Surrogate-model predictions

## I4/mmm MoSi2(110) on Im-3m Na(111)
estimated r2SCAN+rVV10 results
interfacial work of separation: 1.2 J/m^2

## cubic FeNi3(110) grown on SiO2(100) (P41212)
estimated r2SCAN+rVV10 results
remark: this method failed a lab check: work of separation
interfacial work of separation: 2.59 J/m^2

## hexagonal LiPd(0001) grown on SiO2(101) (P41212)
estimated r2SCAN+rVV10 results
remark: this method failed a lab check: work of separation
interfacial work of separation: 2.98 J/m^2

## Fm-3m YSb(100) on P42/mnm MgF2(100)
estimated r2SCAN+rVV10 results
remark: this method failed a lab check: work of separation
interfacial work of separation: 0.46 J/m^2

## hexagonal Ti2InN(0001) grown on hexagonal WN(0001)
estimated r2SCAN+rVV10 results
interfacial work of separation: 6.46 J/m^2

## Pm-3m Pd3Sn(100) on P63/mmc InGaO3(0001)
estimated r2SCAN+rVV10 results
remark: this method failed a lab check: work of separation
interfacial work of separation: 1.22 J/m^2

## P4/mmm FePd(001) on F-43m ZnS(110)
estimated r2SCAN+rVV10 results
remark: this method failed a lab check: work of separation
interfacial work of separation: 1.86 J/m^2

## Fm-3m Pt(100) on P63/mmc Be(10-10)
estimated r2SCAN+rVV10 results
interfacial work of separation: 5.34 J/m^2

## tetragonal TiSb2(112) grown on cubic ZrMo2(111)
estimated r2SCAN+rVV10 results
interfacial work of separation: 3.91 J/m^2

## trigonal Co2AlSi2(01-11) grown on CsCl-type TiRe(111)
estimated r2SCAN+rVV10 results
interfacial work of separation: 4.63 J/m^2

## Cmcm SrSn(001) on Fm-3m YSb(100)
estimated r2SCAN+rVV10 results
interfacial work of separation: 0.75 J/m^2

## monoclinic TaON(100) grown on cubic PbTe(100)
estimated r2SCAN+rVV10 results
interfacial work of separation: 0.46 J/m^2

## cubic ZrIr3(100) grown on tetragonal WO3(001)
estimated r2SCAN+rVV10 results
remark: this method failed a lab check: work of separation
interfacial work of separation: 1.94 J/m^2

## cubic K2PdCl6(111) grown on tetragonal Ba2CaWO6(101)
estimated r2SCAN+rVV10 results
interfacial work of separation: 0.82 J/m^2

## Im-3m Na(110) on C2/c LuNbO4(010)
estimated r2SCAN+rVV10 results
remark: this method failed a lab check: work of separation
interfacial work of separation: 0.67 J/m^2

## cubic CsPbCl3(100) grown on tetragonal SrMoO4(001)
estimated r2SCAN+rVV10 results
interfacial work of separation: 0.59 J/m^2

## P63/mmc Pt2B(0001) on Cmcm ZrSi(001)
estimated r2SCAN+rVV10 results
interfacial work of separation: 3.71 J/m^2

## rhombohedral Sr3P2O8(0001) grown on cubic RuTe2(111)
estimated r2SCAN+rVV10 results
interfacial work of separation: 0.4 J/m^2

## orthorhombic Ba2ZnSb2(010) grown on cubic C(110)
estimated r2SCAN+rVV10 results
interfacial work of separation: 1.43 J/m^2

## triclinic HfZrO4(001) [baddeleyite (001)] grown on orthorhombic CsCuO(100)
estimated r2SCAN+rVV10 results
interfacial work of separation: 1.15 J/m^2

## P63/mmc Dy(10-10) on P63/mmc NbSe2(0001)
estimated r2SCAN+rVV10 results
interfacial work of separation: 2.47 J/m^2

## tetragonal NbP(001) grown on tetragonal ZnGa2S4(100)
estimated r2SCAN+rVV10 results
remark: this method failed a lab check: work of separation
interfacial work of separation: 2.02 J/m^2

## CaF2-type NiSi2(111) grown on tetragonal Mo2N(100)
estimated r2SCAN+rVV10 results
interfacial work of separation: 2.73 J/m^2

## α-Ti3SiC2(0001) grown on rutile-type IrO2(110)
estimated r2SCAN+rVV10 results
interfacial work of separation: 5.73 J/m^2

## Fm-3m Rh(111) on Pc Ag2ZnSiO4(010)
estimated r2SCAN+rVV10 results
remark: this method failed a lab check: work of separation
interfacial work of separation: 1.89 J/m^2

## Ag(001) on top of spinel-type ZnGa2O4(001)
estimated r2SCAN+rVV10 results
remark: this method failed a lab check: a work of adhesion's change between two substrates
interfacial work of separation: 1.15 J/m^2

## hexagonal CuS(0001) grown on trigonal Co2AlSi2(0001)
estimated r2SCAN+rVV10 results
interfacial work of separation: 1.88 J/m^2

## Pu2C3-type Y2C3(110) grown on cubic InP(110)
estimated r2SCAN+rVV10 results
remark: this method failed a lab check: work of separation
interfacial work of separation: 1.8 J/m^2

## hexagonal K3Sb(10-10) grown on cubic Cs2GeF6(111)
estimated r2SCAN+rVV10 results
interfacial work of separation: 0.34 J/m^2

## Os(0001) on top of N-terminated ε-Fe2N-type Ta2N(11−21)
estimated r2SCAN+rVV10 results
remark: this method has passed no lab check, and failed one on pairs that react
interfacial work of separation: 3.6 J/m^2

## Hf(0001) on Mo2N(100) (anti-anatase structure)
estimated r2SCAN+rVV10 results
remark: this method has passed no lab check, and failed one on pairs that react
interfacial work of separation: 4.24 J/m^2

## Sr(001) on top of orthorhombic perovskite-type NaTaO3(001)
estimated r2SCAN+rVV10 results
remark: this method failed a lab check: a work of adhesion's change between two substrates
interfacial work of separation: 1.12 J/m^2